Surrogate-model predictions

We ran surrogate HSE06 hybrid DFT on a defect pair of a carbon-on-oxygen substitution and an arsenic-on-aluminum substitution in alpha-Al2O3 (remark: shallow levels aren't counted) and found that its trap level Et − Ev (1−/2−) is 5.36 eV.
When B on Ga's site next to interstitial O in wurtzite GaN (space group P63mc) is calculated with surrogate HSE06 hybrid DFT, the pairing energy (positive = bound) for B_Ga^{×} + O_i^{•} -> (B_Ga-O_i)^{•} is 1.16 eV.
We ran estimated HSE06 hybrid DFT on a defect pair of a lutetium-on-silicon substitution and a hydrogen-on-silicon substitution in zinc-blende SiGe (an ordered alloy) and found that its pairing energy (positive = bound) for H_Si′ + Lu_Si^{•} -> (H_Si-Lu_Si)^{×} is 1.46 eV.
When a defect pair of a native oxygen interstitial and beryllium at an interstitial site in monoclinic ZrO2 is calculated with ML-HSE06 hybrid DFT, the pairing energy (positive = bound) for Be_i^{×} + O_i′′ -> (Be_i-O_i)′′ is 0.38 eV.
When a defect pair of vanadium at an interstitial site and lithium at an interstitial site in c-Si is calculated with ML-predicted HSE06 hybrid DFT, the pairing energy (positive = bound) for Li_i^{•} + vanadium_i^{×} + e⁻ -> (Li_i-vanadium_i)^{×} is 0.65 eV.
We ran surrogate HSE06 hybrid DFT on Nb on Ga's site next to Sc on Ga's site in zinc-blende GaAs (space group F-43m) and found that its pairing energy (positive = bound) for Nb_Ga^{••} + Sc_Ga^{×} -> (Nb_Ga-Sc_Ga)^{••} is 0.04 eV.
We ran ML-predicted HSE06 hybrid DFT on a defect pair of a phosphorus-on-oxygen substitution and a lutetium-on-hafnium substitution in hafnon (HfSiO4) and found that its pairing energy (positive = bound) for EF = Ev + Eg/2 is -0.41 eV.
We ran ML-HSE06 hybrid DFT on Cd on Hf's site next to Ta on Zr's site in HfZrO4 (space group Pc) (an ordered alloy) and found that its pairing energy (positive = bound) for Cd_Hf′′ + Ta_Zr^{×} -> (Cd_Hf-Ta_Zr)′′ is 0.18 eV.
We ran ML-estimated HSE06 hybrid DFT on a defect pair of sodium at an interstitial site and the vacancy in C (space group Fd-3m) and found that its pairing energy (positive = bound) for V_C′′ + Na_i^{•} + e⁻ -> (V_C-Na_i)′′ is 6.68 eV.
When diffusion of the Nb_Ga-V_Ga complex in β-Ga2O3 (q = -1) is calculated with ML-estimated r2SCAN meta-GGA, the migration barrier is 2.37 eV.
We ran estimated HSE06 hybrid DFT on a defect pair of an iron-on-hafnium substitution and a silver-on-hafnium substitution in baddeleyite-type HfO2 and found that its pairing energy (positive = bound) for EF = Ev + Eg/2 is -0.41 eV.
We ran ML-HSE06 hybrid DFT on P on Si's site next to interstitial F in 3C-SiC (space group F-43m) and found that its pairing energy (positive = bound) for n-type limit, EF = Ec is 0.41 eV.
When Re migration by the interstitial mechanism in BeO (space group P63mc) (wurtzite, charge 0) is calculated with ML-predicted r2SCAN meta-GGA, the migration barrier is 1.33 eV.
We ran ML-predicted HSE06 hybrid DFT on a defect pair of a rhenium-on-gallium substitution and an aluminum-on-gallium substitution in zinc-blende GaSb (remark: shallow levels aren't counted) and found that its trap depth Ec − Et (0/1−) is 0.04 eV.
We ran ML-predicted r2SCAN meta-GGA on diffusion of interstitial potassium in rutile SnO2 (q = +1) and found that its migration barrier is 0.29 eV.
We ran ML-estimated HSE06 hybrid DFT on a defect pair of a carbon-on-nitrogen substitution and a beryllium-on-silicon substitution in β-Si3N4 and found that its pairing energy (positive = bound) for Be_Si′′ + C_N^{×} -> (Be_Si-C_N)′′ is -0.06 eV.
When Cl on N's site next to S on N's site in BN (space group F-43m) is calculated with estimated HSE06 hybrid DFT (remark: shallow levels aren't counted), the trap level Et − Ev (3+/1+) is 4.1 eV.
We ran ML-estimated HSE06 hybrid DFT on a defect pair of lithium at an interstitial site and a phosphorus-on-sulfur substitution in 2H-MoS2 and found that its pairing energy (positive = bound) for neutral defects is 2.02 eV.
When diffusion of interstitial cobalt in bixbyite Sc2O3 (q = +3) is calculated with ML-estimated r2SCAN meta-GGA, the migration barrier is 2.09 eV.
We ran estimated HSE06 hybrid DFT on a defect pair of a sodium-on-copper substitution and a beryllium-on-copper substitution in cuprite (Cu2O) and found that its pairing energy (positive = bound) for Be_Cu^{×} + Na_Cu^{×} -> (Be_Cu-Na_Cu)^{×} is 0.26 eV.
When a defect pair of a tin-on-aluminum substitution and an iron-on-aluminum substitution in wurtzite AlN (space group P63mc) is calculated with ML-predicted HSE06 hybrid DFT, the pairing energy (positive = bound) for Fe_Al′ + Sn_Al′ -> (Fe_Al-Sn_Al)′′ is -0.11 eV.
When a defect pair of a phosphorus-on-silicon substitution and a carbon-on-oxygen substitution in sinoite (Si2N2O) is calculated with surrogate HSE06 hybrid DFT (remark: shallow levels aren't counted), the trap level Et − Ev (1+/0) is 1.71 eV.
We ran ML-HSE06 hybrid DFT on a defect pair of nickel at an interstitial site and a boron-on-magnesium substitution in periclase (MgO) (remark: shallow levels aren't counted) and found that its trap level Et − Ev (3+/2+) is 1.95 eV.
We ran ML-predicted HSE06 hybrid DFT on a defect pair of sodium at an interstitial site and lithium at an interstitial site in alpha-quartz SiO2 and found that its pairing energy (positive = bound) for n-type limit, EF = Ec is 0.17 eV.